According to ML-r2SCAN+rVV10, PbF2 (111) on top of TmOI (001) (remark: this method failed a lab check) has a work of separation of 0.27 J/m².
At the ML-DFT-r2SCAN level, non-crystalline Si0.8Y0.11La0.09O0.97N0.62 (remark: a learned potential made the glass) shows a predicted gap with tail states of 3.38 eV.
At the ML-r2SCAN+rVV10 level, Pt2Fe3Se2(101) (#139) shows a work function of 4.76 eV.
At the ML-r2SCAN with HSE06's shift level, amorphous Si57Mg43 oxynitride with 76% N (remark: a learned potential made the glass; this method failed a lab check) shows a predicted Tauc gap of 4.43 eV.